Crystal	Space group	System	Method	Remark	Result
HfTi<sub>4</sub>V<sub>6</sub>O<sub>16</sub>	R-3m, No. 166	-	ML-r2SCAN+U	-	K<sub>0</sub> 175 GPa
Ge<sub>21</sub>As<sub>5</sub>Te<sub>13</sub>Se<sub>61</sub> glass (at.%)	-	-	ML-r2SCAN+D3	a learned potential made the glass	predicted band gap excluding tail states 1.59 eV
C<sub>49</sub>H<sub>51</sub> glass (1.693 g/cc)	-	-	ML-r2SCAN+rVV10	a learned potential made the glass	energy of formation ΔE<sub>f</sub> 0.08 eV per atom
VMoPdRu	R-3m, No. 166	-	ML-r2SCAN meta-GGA	-	Drude plasma frequency 4.58 eV
amorphous Zr72Y21La7 oxide	-	-	ML-r2SCAN meta-GGA	a learned potential made the glass	static dielectric constant 23.0
interface of GaAs<sub>0.9375</sub>Sb<sub>0.0625</sub> with Ge (substrate: InAs(001))	-	-	ML-HSE06 + spin-orbit coupling	this method failed a lab check	CBO (second layer relative to the first layer) -0.05 eV
Al<sub>2</sub>O<sub>3</sub>-B<sub>2</sub>O<sub>3</sub> glass (molar ratio 66:34)	-	-	ML-r2SCAN+rVV10	a learned potential made the glass	mass per unit volume 2.78 g/cm^3
amorphous Sc0.6La0.4O1.5 on GaN	-	-	ML-r2SCAN with hybrid band edges	a learned potential made the glass; this method failed a lab check	conduction band discontinuity (barrier for electrons) 1.74 eV
Ti2RuO5	C2/c	-	ML-r2SCAN+U	-	K<sub>0</sub> 226 GPa
Na<sub>2</sub>HPO<sub>4</sub>	P2<sub>1</sub>, No. 4	-	ML-r2SCAN meta-GGA	-	effective mass (holes) 13.9 mₑ
amorphous Ba0.7Ta0.3O1.45 on monolayer MoSe2	-	-	ML-r2SCAN with hybrid band edges	a learned potential made the glass; this method failed a lab check	conduction band discontinuity (barrier for electrons) 3.13 eV
BiAsO<sub>4</sub>	Pbcn, No. 60	substitutional carbon on the arsenic site, under the most favorable growth conditions for the defect	ML-r2SCAN with HSE06 band edges	further charges may be stable	defect formation energy E^f for a mid-gap Fermi level 1.67 eV
CdNi<sub>4</sub>Dy	F-43m	-	ML-r2SCAN meta-GGA	-	Drude plasma frequency 3.48 eV
K<sub>5</sub>Mo<sub>4</sub>SbO<sub>16</sub>	C2/c, No. 15	-	ML-r2SCAN meta-GGA	-	m<sub>e</sub>* 9.1 mₑ
BaSrZn<sub>2</sub>O<sub>2</sub>Se<sub>2</sub>	P3m1, No. 156	oxygen vacancy defect	ML-r2SCAN with HSE06 band edges	further charges may be stable	trap level E<sub>t</sub> − E<sub>v</sub> (0/+) 1.79 eV
Nb<sub>3</sub>B<sub>3</sub>C	Cmcm, No. 63	(101) surface plane	ML-r2SCAN meta-GGA	-	work function 4.01 eV
Ba2MgBiSb	Cmc21	Ba migration by the interstitial mechanism, charge: 2, path: the easiest	ML-HSE06 on a learned potential's paths	-	migration energy barrier 0.65 eV
Ag<sub>7</sub>AuSi<sub>2</sub>O<sub>8</sub>	P1, No. 1	-	ML-r2SCAN meta-GGA	-	effective mass (holes) 2.71 mₑ
TiNi<sub>2</sub>Ga on Cd<sub>2</sub>SeTe(110)	-	-	ML-r2SCAN with HSE06 band edges	this method failed a lab check	Schottky barrier Φ<sub>n</sub> -0.31 eV
stack with a mixed oxide of radium (50%) and yttrium (50%) between amorphous SiO<sub>2</sub> and amorphous HfO<sub>2</sub>	-	-	ML-r2SCAN meta-GGA	a learned potential made the glass; this method failed a lab check; the HfO2 is largely crystalline	Vth change -0.802 V
Nb<sub>2</sub>Mo<sub>3</sub>O<sub>14</sub>	Imm2, No. 44	-	ML-r2SCAN+rVV10	-	predicted energy gap 1.91 eV
amorphous Fe79P12Zr9 oxide	-	-	ML-r2SCAN meta-GGA	a learned potential made the glass	static dielectric constant 13.7
CeNbO4	I41/a	-	ML-r2SCAN+U	-	m<sub>e</sub>* 6.4 mₑ
CuZn(110) on BaO(110) (rock salt structure)	-	-	ML-r2SCAN+rVV10 with HSE06 band edges	-	Schottky barrier Φ<sub>n</sub> 0.77 eV
Li<sub>4</sub>Al<sub>2</sub>SbTe<sub>2</sub>I<sub>3</sub>	P-4m2, No. 115	-	ML-HSE06 hybrid DFT	-	predicted energy gap 2.35 eV
Zr5In3Pb3S5	Cmmm	S migration by the vacancy mechanism, path: the easiest	ML-r2SCAN on a learned potential's paths	-	migration energy barrier 1.86 eV
AgLaP2Se6(100)	#4	-	ML-r2SCAN+rVV10	-	surface energy γ 0.30 J/m^2
ZrSi on ZnO(0001)	-	-	ML-r2SCAN with HSE06 band edges	this method failed a lab check	Schottky barrier Φ<sub>n</sub> -0.79 eV
GaSb/Hg0.25Zn0.75Se on InP(001)	-	-	ML-HSE06 + spin-orbit coupling	this method failed a lab check	VBO (first layer relative to the second layer) 1.39 eV
Al<sub>2</sub>O<sub>3</sub>–TiO<sub>2</sub>–Ta<sub>2</sub>O<sub>5</sub> glass (42.7 mol% Al<sub>2</sub>O<sub>3</sub>, 38.7 mol% TiO<sub>2</sub>, 18.5 mol% Ta<sub>2</sub>O<sub>5</sub>)	-	-	ML-r2SCAN with HSE06's shift	a learned potential made the glass; this method failed a lab check	predicted E<sub>Tauc</sub> 4.38 eV
Ba<sub>2</sub>RuRhGe<sub>2</sub>	P-4m2, No. 115	-	ML-r2SCAN+rVV10	-	predicted energy gap 0.00 eV
Cmc21 K2Se3(110) on I4/mmm Bi2O2Se(101)	-	-	ML-r2SCAN+rVV10 with HSE06 band edges	-	VBO (film relative to the substrate) -0.07 eV